Estimates for ideal, clean interfaces

| crystal | method | remark | ideal work of separation [J m-2] |
|---|---|---|---|
| tetragonal NbPd3(112) deposited on rhombohedral Sb2Te2Se(0001) | surrogate r2SCAN+rVV10 | this method failed a lab check: work of separation | 1.37 |
| tetragonal CaMoO4(101) deposited on cubic Si(100) | surrogate r2SCAN+rVV10 | - | 0.89 |
| tetragonal TiGa3(101) deposited on orthorhombic ZrSi(010) | surrogate r2SCAN+rVV10 | - | 2.64 |
| orthorhombic Ru2Si(100) deposited on rhombohedral RbLaSe2(11-20) | surrogate r2SCAN+rVV10 | this method failed a lab check: work of separation | 1.63 |
| cubic ThN(111) deposited on rhombohedral Bi4Se3(0001) | surrogate r2SCAN+rVV10 | - | 2.82 |
| Y(0001) on TiN(001) (rock salt structure) | surrogate r2SCAN+rVV10 | this method has passed no lab check, and failed one on pairs that react | 2.22 |
| tetragonal Mo3B2(110) deposited on tetragonal Sn(101) | surrogate r2SCAN+rVV10 | - | 3.2 |
| orthorhombic ScGe(010) deposited on orthorhombic InSbS3(001) | surrogate r2SCAN+rVV10 | this method failed a lab check: work of separation | 1.51 |
| orthorhombic perovskite SrRuO3(010) deposited on tetragonal Bi2OS2(001) | surrogate r2SCAN+rVV10 | this method failed a lab check: work of separation | 1.78 |
| trigonal Ti2O(0001) deposited on hexagonal NbN(10-10) | surrogate r2SCAN+rVV10 | - | 5.03 |
| P63/mmc Ti3Al(0001) on Fm-3m CaS(100) | surrogate r2SCAN+rVV10 | this method failed a lab check: work of separation | 1.13 |
| L12 HfIr3(100) deposited on cubic AlP(100) | surrogate r2SCAN+rVV10 | this method failed a lab check: work of separation | 4.63 |
| fluorite-type NiSi2(110) deposited on rhombohedral LaAlO3(10-14) | surrogate r2SCAN+rVV10 | this method failed a lab check: work of separation | 1.47 |
| D03 Fe3Al(111) deposited on cubic Cu3Au(111) | surrogate r2SCAN+rVV10 | - | 3.02 |
| loellingite FeAs2(101) deposited on tetragonal NaMgAs(001) | surrogate r2SCAN+rVV10 | - | 0.67 |
| CuPd(110) on top of VSi-terminated V3Si(001) (A15 type) | surrogate r2SCAN+rVV10 | this method has passed no lab check, and failed one on pairs that react | 4.25 |
| Fm-3m Pt(111) on P63/mcm Zr5Ge3(0001) | surrogate r2SCAN+rVV10 | - | 4.9 |
| Pm-3m MgPd(111) on Pnnm NiSb2(010) | surrogate r2SCAN+rVV10 | - | 2.14 |
| γ′-Cu3Al(021) deposited on hexagonal Mg(10-10) | surrogate r2SCAN+rVV10 | - | 2.02 |
| RuAl(110) on top of KCl(110) (rock salt type) | surrogate r2SCAN+rVV10 | this method failed a lab check: a work of adhesion's change between two substrates | 0.48 |
| olivine-type BeAl2O4(100) deposited on orthorhombic AlTaO4(001) | surrogate r2SCAN+rVV10 | - | 2.01 |
| tetragonal BaO2(001) deposited on orthorhombic Y3TaO7(010) | surrogate r2SCAN+rVV10 | - | 0.75 |
| monoclinic Nb2Se(100) deposited on fcc Ac(111) | surrogate r2SCAN+rVV10 | - | 1.88 |
| face-centered cubic Ag(111) deposited on orthorhombic PdSe2(001) | surrogate r2SCAN+rVV10 | this method failed a lab check: work of separation | 0.94 |
| Ta(110) on top of ZnF2(100) (rutile type) | surrogate r2SCAN+rVV10 | this method has passed no lab check, and failed one on pairs that react | 2.32 |
| orthorhombic ScSi(010) deposited on monoclinic MoO2(010) | surrogate r2SCAN+rVV10 | - | 2.13 |
| cubic TiN(100) deposited on cubic Xe(110) | surrogate r2SCAN+rVV10 | this method failed a lab check: work of separation | 0.22 |
| hexagonal Ti(10-10) deposited on tetragonal Ba2ZrO4(110) | surrogate r2SCAN+rVV10 | this method failed a lab check: work of separation | 2.11 |
| tetragonal AgAuF4(100) deposited on cubic TlBr(100) | surrogate r2SCAN+rVV10 | - | 0.31 |
| Pnma YScO3(100) on Fm-3m Mg2Ge(110) | surrogate r2SCAN+rVV10 | - | 1.28 |
| Na(110) on ZnTiO3(10−14) (ilmenite structure) | surrogate r2SCAN+rVV10 | this method failed a lab check: a work of adhesion's change between two substrates | 1.15 |
| γ′-Cu3Al(021) deposited on D03 Fe3Al(100) | surrogate r2SCAN+rVV10 | - | 3.33 |